Wherever a method is named below, the value is a machine-learned estimate of what it would give, not a calculation or measurement. Some random noise has been added.

Our ML-predicted hybrid DFT (HSE06) estimate of the binding energy E_b (energy cost of separating the pair) for neutral pair from neutral constituents for a complex of a B-for-Al substitution and a Hf-for-Al substitution (B(Al)–Hf(Al)) in B3 AlAs is about 0.8 eV.
With exchange and correlation described by ML-predicted hybrid DFT (HSE06), the binding energy (positive if they attract) (between neutral defects) for nitrogen incorporated on the silicon sublattice next to oxygen incorporated on the silicon sublattice in zinc-blende SiGe (alloy with ordered site occupancy) is 1.0 eV.
Based on ML-predicted DFT (r2SCAN), the relaxed film-substrate work of separation for the Ir(111)/fluorite-structured SrF2(110) interface with oxygen at 4.3 atoms per nm² (remark: not checked against measurements) is estimated at about 0.2 J/m^2.
Property: work of separation; system: the Ga(010)/Al2O3(01-12) (corundum type) junction incorporating 8.2e14 atoms/cm² of boron (remark: not checked against measurements); ML-predicted DFT (r2SCAN) value: 0.3 J/m^2.
For the W–Na complex ($\mathrm{W_{Ge}}$–$\mathrm{Na_{Si}}$) in zincblende Si$_{0.5}$Ge$_{0.5}$ (F$\bar{4}$3m, an ordered alloy), the E$_{bind}$ for neutral pair from neutral constituents (isolated defects minus complex) at the ML-predicted hybrid DFT (HSE06) level of theory is 1.8 eV.
Estimated total association energy (energy released when the vacancy and all dopants come together, all species neutral) for a cluster of one As and three Sn substituted next to a vacancy in Ge (ML-predicted hybrid DFT (HSE06)): 3.4 eV.
The predicted dopant segregation energy for the LaOs2/Si(111) heterointerface hosting selenium substituting for Si (remark: an idealized interface), using ML-predicted DFT (r2SCAN), is -1.8 eV.
For reference, the ML-predicted hybrid DFT (HSE06) pair binding energy (neutral pair from neutral constituents, positive means attraction) for the Na_Ge–Y_Si pair in zinc-blende Si0.5Ge0.5 (F-43m, ordered alloy structure) is about 3.44 eV.
We consider selenium on the Si sublattice at the junction of Ti5Sn3 and Si(111) (remark: an idealized interface), for which the ML-predicted DFT (r2SCAN) dopant segregation energy is -2.54 eV.
System: Pt2Si on Si(111) with the carbon interstitial at the interface (remark: an idealized interface); functional: ML-predicted DFT (r2SCAN); interface segregation energy: -0.5 eV.
